Machine-learning estimates, not calculations

## zircon-type HfSiO<sub>4</sub> (space group I4<sub>1</sub>/amd), W diffusing interstitially, singly positive
surrogate r²SCAN results
migration barrier: 0.87 eV

## zinc-blende BAs (space group F-43m), migration of the Sr<sub>B</sub>–V<sub>B</sub> pair, net charge 0
ML-r²SCAN results
migration barrier: 3.87 eV

## rhombohedral LiTaO<sub>3</sub> (space group R3c), vanadium diffusing interstitially, doubly positive
ML-estimated r²SCAN results
migration barrier: 2.02 eV

## HfO2 (space group P21/c), N migration by the vacancy mechanism, monoclinic, on O's site, paired with a vacancy of O, charge +1
ML-estimated HSE results
migration barrier: 2.28 eV

## zinc-blende ZnTe (space group F-43m), migration of the C<sub>Te</sub>–V<sub>Te</sub> pair, doubly negative
ML-r²SCAN results
migration barrier: 2.12 eV

## zinc-blende InP (space group F-43m), migration of the I<sub>P</sub>–V<sub>P</sub> pair, triply positive
surrogate r²SCAN results
migration barrier: 2.44 eV

## wurtzite GaN (space group P6<sub>3</sub>mc), migration of the Cl<sub>N</sub>–V<sub>N</sub> pair, singly positive
ML-predicted HSE results
migration barrier: 4.53 eV

## bulk 2H-WS<sub>2</sub> (space group P6<sub>3</sub>/mmc), P diffusing interstitially, net charge 0
ML-HSE results
migration barrier: 1.04 eV